Machine-learning estimates, not calculations

At the estimated r2SCAN+rVV10 level, R-3m PtTe (0001) on a Cmcm LaRh (001) substrate shows a work of separation of 1.67 J/m². At the estimated r2SCAN+rVV10 level, Fm-3m ThN(110) on P6/mmm BaAg5(0001) shows a work of separation of 1.8 J/m². At the estimated r2SCAN+rVV10 level, P21/c XeF4(10-2) on Fd-3m ZnFe2O4(110) shows a work of separation of 1.61 J/m². According to estimated r2SCAN+rVV10, Fm-3m lanthanum monoselenide (100) on a Pnma antimony selenide (100) substrate (remark: this method failed a lab check: work of separation) has a work of separation of 1.03 J/m². At the estimated r2SCAN+rVV10 level, Pm-3m LaPd3(100) on F-43m InAs(100) (remark: this method failed a lab check: work of separation) shows a work of separation of 3.12 J/m². According to estimated r2SCAN+rVV10, P6_3/mmc zinc (0001) on a R-3 Mo3Te4 (10-11) substrate has a work of separation of 0.79 J/m². According to estimated r2SCAN+rVV10, P6/mmm scandium diboride (10-11) on a F-43m niobium iron antimonide (100) substrate (remark: this method failed a lab check: work of separation) has a work of separation of 2.7 J/m². According to estimated r2SCAN+rVV10, the strontium (111)/yttrium orthovanadate (110) (zircon type) interface (remark: this method failed a lab check: a work of adhesion's change between two substrates) has a work of separation of 1.16 J/m².